Learned estimates of DFT results for real and hypothetical materials:

Formula  Symmetry  System  Functional  Remark  Result
SrMnGe2  P21/m  -  ML-r2SCAN meta-GGA  -  bulk elastic modulus 55 GPa
Ta3V3Co2Ir2Pt  I-4  -  ML-r2SCAN meta-GGA  -  heat of formation -0.4 eV/atom
Sr2AgGeSi2  Fmmm  -  ML-HSE06 hybrid DFT  -  estimated bandgap 0.0 eV
platinum (111) contact to La2Pd2O5 (110)  -  -  ML-r2SCAN+rVV10 with HSE06 band edges  this method failed a lab check  n-SBH 1.3 eV
glassy ZrSiScOx (Zr:Si:Sc = 84:8:8)  -  -  ML-r2SCAN with HSE06's shift  a learned potential made the glass; this method failed a lab check  estimated E_Tauc 5.2 eV
cadmium chloride (0001) on a barium fluoride (111) substrate, fit 3  -  -  ML-r2SCAN+rVV10 with HSE06 band edges  -  ΔEv (CdCl2 relative to BaF2) 0.2 eV
monolayer molybdenum diselenide/silver (110)  -  -  ML-r2SCAN+rVV10 with HSE06 band edges  this method failed a lab check  n-SBH 0.4 eV
glassy P0.62Si0.38Ox  -  -  ML-r2SCAN+rVV10  a learned potential made the glass  elastic modulus 56 GPa
CuGa2AsS2  I-4m2  interstitial H, in the growth that favours it most  ML-r2SCAN with HSE06 band edges  further charges may be stable  formation energy for EF in the middle of the band gap 1.6 eV
(210) La2PrY2Zr2BrO11 surface  P4/mmm  -  ML-r2SCAN+rVV10  4f levels left out  ionisation energy 5.3 eV
Co5Al3  Cmmm  Co vacancy hopping, path: the easiest  ML-r2SCAN on a learned potential's paths  -  activation barrier for hopping 1.4 eV
TaTi2Al10Co9  P-3m1  -  ML-r2SCAN meta-GGA  -  plasma energy ħω_p 2.5 eV